At the ML-r²SCAN level, RhHf (space group P2_1/m, No. 11) shows a states at Fermi level with spin-orbit coupling of 0.469 per eV per atom.
According to ML-r²SCAN, BiAg2F6 (space group P6_3/mmc, No. 194) has a states at Fermi level with spin-orbit coupling of 0.354 per eV per atom.
According to ML-r²SCAN, Ir4PdFe5 (space group Pmmm, No. 47) has a states at Fermi level with spin-orbit coupling of 0.501 per eV per atom.
According to ML-r²SCAN, AlIrPdTa (space group C2/m, No. 12) has a states at Fermi level with spin-orbit coupling of 0.424 per eV per atom.